Machine-learning estimates, not calculations

Formula  Space group  System  Theory  Binding energy of the complex (positive = bound) for Fermi level at the valence band maximum [eV]
Si2N2O  Cmc21  interstitial Be next to interstitial Cu  surrogate HSE06 hybrid DFT  -1.83